crystal  space group  case  theory  remark  result
SrPt₂Si₃  Cmcm, No. 63  -  ML-r²SCAN  -  estimated band gap 0.00 eV
Sc₄AgIn₃  P4/mmm, No. 123  neutral scandium monovacancy (V_Sc), Sc-rich  ML-r²SCAN  -  formation energy 1.32 eV
HfCu₅  F4̄3m, No. 216  -  ML-r²SCAN  without LO-TO splitting  highest zone-center phonon 337 cm-1
SrZn₂O₃  Immm, No. 71  nitrogen-on-oxygen substitution (N_O)  ML-HSE  further charges may be stable  transition level above valence band (0/-1) 1.12 eV
ScTeS  P1̄, No. 2  -  ML-r²SCAN  -  estimated band gap 0.26 eV
La8MnGa2Rh4  P4  -  ML-r²SCAN  -  plasma frequency 1.96 eV
Ba₂Mg₂NiO₅  Pmmm, No. 47  -  ML-r²SCAN  -  electron effective mass 1.20 m_e
amorphous Si50P27B14Co9 oxide  -  -  ML-r²SCAN+rVV10  a learned potential made the glass  density 2.43 g/cm³